However they are worded, all statements below give machine-learned estimates of the named method's results, not calculations or measurements. Some random noise has been added.

In the ML-estimated DFT (r2SCAN) description of a single H interstitial at the junction of NiSi2 and Si(110) (remark: an idealized interface), the bulk-to-interface transfer energy (dopant energy at the best interface site minus that in the semiconductor) is -1.3 eV.
According to ML-estimated hybrid DFT (HSE06), the binding energy (positive if they attract) (between neutral defects) for Bi on O's site next to interstitial Ni in β-Ga2O3 (C2/m) equals 2.0 eV.
Within ML-estimated DFT (r2SCAN), the work of separation (relaxed, with the impurity staying on whichever surface gives the lower energy) for Cu(111) in contact with N-terminated TaN(0001) (tungsten carbide structure) across an interface containing 3.8e14 N atoms per square centimetre (remark: not checked against measurements) comes to 1.89 J m⁻².
What does ML-estimated r2SCAN+rVV10 give for the relaxed work of separation (cost per unit area of detaching the film, with the impurity on the more favourable face) of TiN(001) in contact with VB(101) (CrB type) across an interface containing 11.8 atoms/nm² of C (remark: this method has passed no lab check, and failed one on pairs that react)? 1.2 J m⁻².
ML-estimated DFT (r2SCAN) puts the segregation energy per atom (most stable interface position minus a position inside the semiconductor) for the Nb_i defect at the interface of Si(110) with an overlayer of ZrC (remark: an idealized interface) at -2.3 eV.
Density functional theory with ML-estimated hybrid DFT (HSE06) puts the binding energy Eb for neutral defects (energy cost of separating the pair) for an interstitial Mn atom complexed with O-site Br in anatase titanium dioxide at about -0.5 eV.
For reference, the ML-estimated r2SCAN+rVV10 separation energy per unit area (after relaxation, impurity kept on the side that minimizes the energy) for an overlayer of In(101) on TaN-terminated Ta2N(11-21) (ε-Fe2N type) with 8.8 atoms of C per square nanometre at the buried interface (remark: this method has passed no lab check, and failed one on pairs that react) is 1.02 J m⁻².
For a single In atom replacing Si at the plane of contact between NbGe2 and Si(111) (remark: an idealized interface), the segregation energy (energy change on moving the dopant from inside the semiconductor to its most stable interface site) at the ML-estimated DFT (r2SCAN) level of theory is -1.5 eV.
In the case of a substitutional In atom at the Ge(100) face beneath a layer of LaPb3 (relaxed from COD 1538830) (remark: an idealized interface), the segregation energy (energy change on moving the dopant from inside the semiconductor to its most stable interface site) from ML-estimated DFT (r2SCAN) is -1.3 eV.
Using ML-estimated hybrid DFT (HSE06), we find that the binding energy (positive if they attract) (between neutral defects) for zirconium in an interstitial position paired with tantalum in an interstitial position in Si is about 1.3 eV.
For an extra Ti atom between lattice sites attached to the dopant-decorated vacancy Be2V in diamond cubic Si, we find the ML-estimated hybrid DFT (HSE06) trapping energy (energy released when the neutral cluster binds one more neutral interstitial) to be 2.32 eV.
When Hf5Ge3 on SiGe(100) with In at a site normally held by Si at the interface (remark: an idealized interface) is treated with ML-estimated DFT (r2SCAN), the best-site segregation energy is about -0.9 eV.
With the ML-estimated r2SCAN+rVV10 functional, the work of separation (relaxed separated slabs minus the joined interface, per unit area, with the impurity on its preferred side) for Al(111)/HfSi2(111) (C49 type) with 5.3 atoms of N per square nanometre between film and substrate (remark: this method has passed no lab check, and failed one on pairs that react) works out to about 1.6 J m⁻².
The ML-estimated hybrid DFT (HSE06) neutral-pair binding energy (positive when the pair is more stable than its separate neutral parts) for the nearest-neighbour pair of an added Zn atom on top of the layer and one Be atom in place of a host Mo atom in MoSe2 monolayer is 2.67 eV.
The ML-estimated DFT (r2SCAN) segregation energy (final minus initial energy as the dopant leaves the semiconductor interior for the best interface site) for the Hf3Si2 (U3Si2 type)/Ge(111) interface with the Ti interstitial (remark: an idealized interface) is -2.78 eV.
